Machine-learning estimates, not calculations

Within surrogate hybrid DFT (HSE06), diffusion of interstitial gold in BN (F-43m) (zinc-blende, charge state +1) is found to have a migration barrier of 0.95 eV.
Diffusion of interstitial magnesium in CSi (P63mc) (4H, charge state 0) was studied in surrogate DFT (r2SCAN), where its migration barrier equals 1.99 eV.
Diffusion of interstitial chromium in O2Zr (P21/c) (monoclinic, charge state +1) was studied in ML-estimated hybrid DFT (HSE06), where its migration barrier equals 2.63 eV.
Within surrogate hybrid DFT (HSE06), diffusion of interstitial gold in Al2O3 (R-3c) (corundum, charge state +2) is found to have a migration barrier of 1.94 eV.
Within ML-DFT (r2SCAN), Pd migration by the interstitial mechanism in ZrSiO4 (I41/amd) (zircon-type, charge +1) is found to have a migration barrier of 0.39 eV.
Within ML-predicted hybrid DFT (HSE06), diffusion of interstitial cobalt in OZn (P63mc) (wurtzite, charge state 0) is found to have a migration barrier of 0.53 eV.
Diffusion of interstitial hafnium in TeZn (F-43m) (zinc-blende, charge state +1) was studied in ML-estimated DFT (r2SCAN), where its migration barrier equals 1.62 eV.
Within ML-predicted DFT (r2SCAN), Br migration by the interstitial mechanism in SnO (P4/nmm) (tetragonal, charge +1) is found to have a migration barrier of 0.84 eV.
Ge migration by the interstitial mechanism in Y2O3 (Ia-3) (bixbyite, charge -2) was studied in ML-DFT (r2SCAN), where its migration barrier equals 1.3 eV.
Within ML-estimated DFT (r2SCAN), Cr migration by the interstitial mechanism in HfZrO4 (Pc) (ordered ferroelectric, charge +4) is found to have a migration barrier of 2.37 eV.
Diffusion of interstitial nickel in GaN (P63mc) (wurtzite, charge state +1) was studied in ML-predicted DFT (r2SCAN), where its migration barrier equals 0.88 eV.
Diffusion of interstitial chlorine in Si (Fd-3m) (diamond-cubic, charge state -1) was studied in ML-estimated hybrid DFT (HSE06), where its migration barrier equals 1.2 eV.
S migration by the vacancy mechanism in ZrN (Fm-3m) (rock-salt, on Zr's site, paired with a vacancy of Zr) was studied in surrogate DFT (r2SCAN), where its migration barrier equals 3.37 eV.
Migration of the In(N)–v(N) pair in NTi (Fm-3m) (rock-salt) was studied in ML-predicted DFT (r2SCAN), where its migration barrier equals 3.71 eV.
Diffusion of interstitial vanadium in HfO2 (P21/c) (monoclinic, charge state +5) was studied in ML-predicted DFT (r2SCAN), where its migration barrier equals 2.13 eV.
Within ML-predicted DFT (r2SCAN), Cu migration by the vacancy mechanism in TaN (P-6m2) (WC-type, on N's site, paired with a vacancy of N) is found to have a migration barrier of 4.59 eV.
Within ML-predicted hybrid DFT (HSE06), migration of the S(N)–v(N) pair in N2OSi2 (Cmc21) (orthorhombic, charge state -2) is found to have a migration barrier of 4.93 eV.
Se migration by the interstitial mechanism in ZnS (F-43m) (zinc-blende, charge 0) was studied in ML-predicted DFT (r2SCAN), where its migration barrier equals 0.8 eV.
Within estimated hybrid DFT (HSE06), diffusion of interstitial nitrogen in AlLaO3 (R-3c) (rhombohedral, charge state -1) is found to have a migration barrier of 1.46 eV.
Within ML-estimated DFT (r2SCAN), diffusion of interstitial arsenic in SeZn (F-43m) (zinc-blende, charge state +1) is found to have a migration barrier of 0.56 eV.